Surrogate-model predictions for real and hypothetical materials (not simulated directly)

When C17H18O4 (Cc) is calculated with ML-GW (G0W0 from HSE06), the estimated electronic band gap is 6.0 eV.
We ran ML-HSE06 hybrid DFT on Cd2Fe4SO7 (R-3) and found that its estimated electronic band gap is 2.8 eV.
We ran ML-HSE06 hybrid DFT on Ru2SiO7 (P2) and found that its estimated electronic band gap is 1.3 eV.
We ran ML-HSE06 hybrid DFT on Y6AuBr10 (P-4m2) and found that its estimated electronic band gap is 0.0 eV.
We ran ML-HSE06 hybrid DFT on Pd2Au2Cu (I4/mmm) and found that its estimated electronic band gap is 0.0 eV.
When BaZnS2 (P3121) is calculated with ML-HSE06 hybrid DFT, the estimated electronic band gap is 3.4 eV.
We ran ML-HSE06+D3 on Tl2RuCl4F2 (I4/mmm) and found that its estimated electronic band gap is 2.1 eV.
When CaMg2Te3 (Cmc21) is calculated with ML-DD-r²SCANH with spin-orbit coupling, the estimated electronic band gap is 4.0 eV.
When ZnPtS2 (Pmna) is calculated with ML-HSE06 hybrid DFT, the estimated electronic band gap is 1.9 eV.
We ran ML-HSE06 hybrid DFT on Cs2CdNiH3I3 (C2/m) and found that its estimated electronic band gap is 3.2 eV.
We ran ML-HSE06 hybrid DFT on NaIn3Sn4Te9S4 (P4/nbm) and found that its estimated electronic band gap is 1.3 eV.
We ran ML-HSE06 hybrid DFT on La2Al2Si3C6 (R-3c) and found that its estimated electronic band gap is 0.9 eV.
When Na3Ce3USr8 (P2_1) is calculated with ML-HSE06 hybrid DFT, the estimated electronic band gap is 0.0 eV.
When La4SnS3 (Fmmm) is calculated with ML-HSE06 hybrid DFT, the estimated electronic band gap is 0.0 eV.
We ran ML-HSE06 hybrid DFT on Rb2GdInO4 (P-3m1) and found that its estimated electronic band gap is 3.7 eV.
When Zr3Te2S4 (P-3m1) is calculated with ML-HSE06 hybrid DFT, the estimated electronic band gap is 0.3 eV.